Machine-learning estimates for possibly hypothetical materials (not simulated directly).

- CoFe20Y2B6 (Fm-3m): ML-DFT-r2SCAN lightness in the CIE L*a*b* color space 79
- OsFe15Ga2Ti12 (F222): ML-DFT-r2SCAN lightness in the CIE L*a*b* color space 80
- Y6Ru5Rh (Immm): ML-DFT-r2SCAN lightness in the CIE L*a*b* color space 71
- ordered Hf2.5Zr1.5Nb35Ag (P2221): ML-DFT-r2SCAN lightness in the CIE L*a*b* color space 79
- Rh4Ti3Sc (R-3m): ML-DFT-r2SCAN lightness in the CIE L*a*b* color space 74
- Au8Pd6Ag3Ga (P4mm): ML-DFT-r2SCAN lightness in the CIE L*a*b* color space 81
- Ca2Pt6ZnB (R-3m): ML-DFT-r2SCAN lightness in the CIE L*a*b* color space 80
- CoMoAs2 (P63/mmc): ML-DFT-r2SCAN lightness in the CIE L*a*b* color space 75
- V4TaCoLu2 (Amm2): ML-DFT-r2SCAN lightness in the CIE L*a*b* color space 80
- YRu5Ta2 (Pbam): ML-DFT-r2SCAN lightness in the CIE L*a*b* color space 79
- Au5CoLa (P4/mmm): ML-DFT-r2SCAN lightness in the CIE L*a*b* color space 80
- Zn6AgLa2 (Fm-3m): ML-DFT-r2SCAN lightness in the CIE L*a*b* color space 85
- Hg2Sc5B8 (Immm): ML-DFT-r2SCAN lightness in the CIE L*a*b* color space 73
- Pd5Ge (Cmmm): ML-DFT-r2SCAN lightness in the CIE L*a*b* color space 83
- Ba4Ag2In (R3c): ML-DFT-r2SCAN lightness in the CIE L*a*b* color space 74
- Ca8Al28Ga4Fe7Cu (Pmma): ML-DFT-r2SCAN lightness in the CIE L*a*b* color space 78